Estimated by a model fitted to DFT

Crystal	Method	Remark	Work of separation [J/m²]
P4/nmm TmOI(001) on I4/m Ba2CaWO6(001)	ML-estimated r2SCAN+rVV10	-	0.36
NbN(100) [Fm-3m]/In4Sn3O12(01-1) [P-1]	ML-estimated r2SCAN+rVV10	this method failed a lab check: work of separation	2.28
WN(0001) [P-6m2]/BaAg5(0001) [P6/mmm]	ML-estimated r2SCAN+rVV10	-	3.01
Na(110) [Im-3m]/Cs2SnCl6(110) [Fm-3m]	ML-estimated r2SCAN+rVV10	this method failed a lab check: work of separation	1.16